Crystal; Space group; Method; Daylight transmittance of a 10 nm film [%]
ZrCuZn₂; #63; ML-r2SCAN; 22.7
TaAgSn; #162; ML-r2SCAN; 22.9
HfGa2Ni11Hg; Cm; ML-r2SCAN; 22.6
Li₂C; #60; ML-r2SCAN; 77.1
La₃SnTe₂; #71; ML-r2SCAN+rVV10; 45.7
W₂Co₂₁B₆; #225; ML-r2SCAN; 16.2
Sc₂Ti₃Cu₃Sn₇; #8; ML-r2SCAN; 21.5
LaCu₃Ni₂Pt₂Au₈; #70; ML-r2SCAN; 24.3
Sc6Ge6OsPd; C2/m; ML-r2SCAN; 26.1
Au₆Al₂Ga; #12; ML-r2SCAN; 23.6
BaPd₅Ni₂; #71; ML-r2SCAN; 25.5
V4Ru5Zn; P4/mmm; ML-r2SCAN; 9.0
HfTi5In4; P4/mmm; ML-r2SCAN; 25.5
Sr₂Pd₂ZnAl; #72; ML-r2SCAN; 38.8
SrY₂Pt₉; #166; ML-r2SCAN; 20.6
ScNb2C2; C2/c; ML-r2SCAN; 29.8
SrCuAuMg2; I-4m2; ML-r2SCAN; 41.4
TaNb5Al8Co2; Cc; ML-r2SCAN; 20.9
Ba₂PtZn₃Ge₄; #115; ML-r2SCAN; 28.3
CuPd₆Pt₄Rh₃; #12; ML-r2SCAN; 17.0
Sr₂LaGa₂Sb₄; #12; ML-r2SCAN+rVV10; 31.4
LaY₃Zn₈Sn₁₂; #82; ML-r2SCAN; 14.7
RhNiPt; Pmmn; ML-r2SCAN; 14.3
Ta₂MnIn; #123; ML-r2SCAN; 17.5
Sr₂AgSi₃; #25; ML-r2SCAN; 31.8
HfTiPd4Au4; P21/m; ML-r2SCAN; 17.1
La₄Zr₃Sc₃Al₂; #166; ML-r2SCAN; 19.9
Ta6ReCo6; R-3m; ML-r2SCAN; 16.0
V₂Co₂Sc; #127; ML-r2SCAN; 13.7
Lu4Si2C; Cmce; ML-r2SCAN; 26.9
Sc2VPt3; Cmmm; ML-r2SCAN; 30.4
MgAuAl; P-62m; ML-r2SCAN; 26.8